Source of all values: a machine-learned model estimating the named method's output, not calculations or measurements. Some random noise has been added.

Going by ML-estimated r2SCAN, the solute segregation energy (energy with the dopant at its preferred interface site less that with it in the semiconductor) for the B_i defect at the buried interface of Hf5Ge3-covered Si(001) (remark: an idealized interface) should be -3.4 eV.
Question: For one Ge atom in place of a host Si atom at the interface between PtGe (MnP type) and Si(111) (remark: an idealized interface), what is the interface segregation energy in ML-estimated r2SCAN? Answer: 0.00 eV.
ML-estimated r2SCAN best-site segregation energy for Be on the Si sublattice at the interface of Pd (fcc) on Si(001) (remark: an idealized interface): -1.58 eV.
As for Sb on a host lattice site located at the Si(001)/alpha-FeSi2 boundary (remark: an idealized interface), the segregation energy with ML-estimated r2SCAN comes out at about -0.6 eV.
